Output of a DFT surrogate for real and hypothetical materials (not first-principles results):

When Pnma TiSi(210) on P-4m2 InGaP2(100) [zincblende (110)] is calculated with ML-r2SCAN+rVV10 with HSE06 band edges (remark: this method failed a lab check), the E<sub>c</sub> − E<sub>F</sub> at the interface is 0.78 eV. We ran ML-r2SCAN+rVV10 with HSE06 band edges on hexagonal C (0001) deposited on AlGaAs<sub>2</sub> (100) [zincblende (110)] (remark: this method failed a lab check) and found that its E<sub>c</sub> − E<sub>F</sub> at the interface is 0.84 eV. We ran ML-r2SCAN+rVV10 with HSE06 band edges on Mo<sub>2</sub>N (001) deposited on RbAlF<sub>4</sub> (001) (remark: this method failed a lab check) and found that its E<sub>c</sub> − E<sub>F</sub> at the interface is 5.18 eV. We ran ML-r2SCAN+rVV10 with HSE06 band edges on RuAl (110) deposited on InGaZnO<sub>4</sub> (11-20) (remark: this method failed a lab check) and found that its E<sub>c</sub> − E<sub>F</sub> at the interface is 0.02 eV. We ran ML-r2SCAN+rVV10 with HSE06 band edges on CuAu (001) deposited on CaS (100), lattice match 2 (remark: this method failed a lab check) and found that its E<sub>c</sub> − E<sub>F</sub> at the interface is 0.72 eV. When RuAl (110) deposited on cubic CdSe (110) is calculated with ML-r2SCAN+rVV10 with HSE06 band edges (remark: this method failed a lab check), the E<sub>c</sub> − E<sub>F</sub> at the interface is -0.34 eV. We ran ML-r2SCAN+rVV10 with HSE06 band edges on NiSi (001) deposited on NbO<sub>2</sub> (100) (remark: this method failed a lab check) and found that its E<sub>c</sub> − E<sub>F</sub> at the interface is 0.43 eV. When LiGa (100) deposited on Gd<sub>3</sub>Ga<sub>5</sub>O<sub>12</sub> (110) is calculated with ML-r2SCAN+rVV10 with HSE06 band edges (remark: this method failed a lab check; 4f levels left out), the E<sub>c</sub> − E<sub>F</sub> at the interface is 1.28 eV. When Al (100) deposited on MgSiN<sub>2</sub> (010) is calculated with ML-r2SCAN+rVV10 with HSE06 band edges (remark: this method failed a lab check), the E<sub>c</sub> − E<sub>F</sub> at the interface is 2.38 eV. When Cu (111) deposited on Si<sub>2</sub>CN<sub>4</sub> (100) is calculated with ML-r2SCAN+rVV10 with HSE06 band edges (remark: this method failed a lab check), the E<sub>c</sub> − E<sub>F</sub> at the interface is 3.36 eV. When MnBi (10-10) deposited on hexagonal CuI (10-10) is calculated with ML-r2SCAN+rVV10 with HSE06 band edges (remark: this method failed a lab check), the E<sub>c</sub> − E<sub>F</sub> at the interface is 1.71 eV. We ran ML-r2SCAN+rVV10 with HSE06 band edges on Au (110) deposited on Ta<sub>2</sub>O<sub>5</sub> (100) (remark: this method failed a lab check) and found that its E<sub>c</sub> − E<sub>F</sub> at the interface is 0.59 eV. We ran ML-r2SCAN+rVV10 with HSE06 band edges on SrSn (111) deposited on CuBS<sub>2</sub> (110) (remark: this method failed a lab check) and found that its E<sub>c</sub> − E<sub>F</sub> at the interface is 1.07 eV. When Cu (100) deposited on Lu<sub>2</sub>Si<sub>2</sub>O<sub>7</sub> (010) is calculated with ML-r2SCAN+rVV10 with HSE06 band edges (remark: this method failed a lab check), the E<sub>c</sub> − E<sub>F</sub> at the interface is 3.00 eV. We ran ML-r2SCAN+rVV10 with HSE06 band edges on Nb<sub>3</sub>B<sub>4</sub> (101) deposited on BaSi<sub>2</sub>O<sub>5</sub> (100) (remark: this method failed a lab check) and found that its E<sub>c</sub> − E<sub>F</sub> at the interface is 1.36 eV. When Cu<sub>3</sub>Al (001) deposited on BiOF (001) is calculated with ML-r2SCAN+rVV10 with HSE06 band edges (remark: this method failed a lab check), the E<sub>c</sub> − E<sub>F</sub> at the interface is 0.46 eV.